Properties predicted by machine learning for possibly hypothetical materials (not calculations)

A dilute Cu solute in Mn in I-43m was studied in ML-r2SCAN, where its enthalpy of solution from the pure element equals -0.1 eV.
Within ML-r2SCAN, a dilute Ir impurity in Re (rhenium) in P6<sub>3</sub>/mmc, No. 194 is found to have an enthalpy of solution from the pure element of -0.7 eV.
Within ML-r²SCAN+rVV10, a dilute La impurity in Pd (palladium) in C2/m, No. 12 is found to have an enthalpy of solution from the pure element of -2.8 eV.
A dilute Ag impurity in body-centered cubic niobium metal was studied in ML-r2SCAN, where its enthalpy of solution from the pure element equals 0.7 eV.